Estimates for ideal, clean interfaces

{"formula": "monoclinic TaSb2 (001) on a hexagonal Ti (10-10) substrate", "xc": "estimated r2SCAN+rVV10", "work of separation [J/m²]": 3.7}
{"formula": "hexagonal LiPd (10-10) on a tetragonal Ti5Se4 (100) substrate", "xc": "estimated r2SCAN+rVV10", "work of separation [J/m²]": 1.8}